ML-r²SCAN predicts that a dilute C impurity in silicon [Im3̄m, #229] has a heat of solution from its element of 1.75 eV.
ML-r²SCAN gives a dilute P impurity in manganese [I4̄3m, #217] a heat of solution from its element of -1.06 eV.
ML-r²SCAN gives a dilute Mo impurity in copper a heat of solution from its element of 2.04 eV.